Crystal & Symmetry & Theory & Effective mass of holes [mₑ] \\
\hline
Ga8Sn3Te17 & P4 & ML-r2SCAN+rVV10 & 1.6 \\
Ba2SrWN4 & Pmmn, No. 59 & ML-r²SCAN & 1.8 \\